Estimates from a network trained on simulations

According to ML-hybrid DFT (HSE06), TaHf2O2N3 in Cmcm, #63 has a ΔEf of -2.26 eV atom⁻¹.
At the ML-r2SCAN+U+rVV10 level, AlFeB2As4O16 in I-4, #82 shows a ΔEf of -1.88 eV atom⁻¹.
At the ML-r2SCAN+rVV10 level, SnGa4O8 in P2/m, #10 shows a ΔEf of -2.07 eV atom⁻¹.
According to ML-r2SCAN+rVV10, Bi6Pb3Ca3Te16 in R-3m, #166 has a ΔEf of -0.60 eV atom⁻¹.